{"formula": "Ca3V2Si3O12", "sg": "P-1, No. 2", "xc": "ML-r2SCAN+U and HSE06", "electronic dielectric constant": 3.35}
{"formula": "Li5Ta5WO18", "sg": "P3, No. 143", "xc": "ML-r2SCANh", "electronic dielectric constant": 4.45}
{"formula": "Zn2PdV2O8", "sg": "P-1, No. 2", "xc": "ML-r2SCAN meta-GGA", "electronic dielectric constant": 4.95}
{"formula": "RbNa2CrO4", "sg": "P21/m, No. 11", "xc": "ML-r2SCAN+U and HSE06", "electronic dielectric constant": 2.73}
{"formula": "SrPdIO6", "sg": "C2, No. 5", "xc": "ML-r2SCAN meta-GGA", "electronic dielectric constant": 4.50}
{"formula": "In6WO12", "sg": "R-3, No. 148", "xc": "ML-HSE06 hybrid DFT", "electronic dielectric constant": 4.47}
{"formula": "CsNaTa2O6", "sg": "Fm-3m, No. 225", "xc": "ML-r2SCAN meta-GGA", "ε_elec from r2SCAN": 5.03}
{"formula": "potassium metaarsenite", "sg": "Pbcm, No. 57", "xc": "ML-HSE06 hybrid DFT", "electronic dielectric constant": 2.82}
{"formula": "In3PS4", "sg": "I-43m, No. 217", "xc": "ML-HSE06 hybrid DFT", "electronic dielectric constant": 7.83}
{"formula": "mercury gallium telluride", "sg": "I-4, No. 82", "xc": "ML-r2SCAN and r2SCAN+rVV10", "electronic dielectric constant": 10.0}
{"formula": "Ba2Ru2O7", "sg": "Ima2, No. 46", "xc": "ML-HSE06, on the structure from r2SCAN", "electronic dielectric constant": 7.14}
{"formula": "Cs2InGaO4", "sg": "I-4", "xc": "ML-r2SCAN meta-GGA", "electronic dielectric constant": 3.43}
{"formula": "rubidium aluminate", "sg": "Cm, No. 8", "xc": "ML-HSE06 hybrid DFT", "electronic dielectric constant": 2.58}
{"formula": "SrIn2O4", "sg": "P63", "xc": "ML-r2SCANh", "electronic dielectric constant": 3.47}
{"formula": "AgGaTiS4", "sg": "I-4, No. 82", "xc": "ML-r2SCAN meta-GGA", "electronic dielectric constant": 6.67}
{"formula": "Li4HfS4", "sg": "Pnma, No. 62", "xc": "ML-HSE06 hybrid DFT", "electronic dielectric constant": 3.74}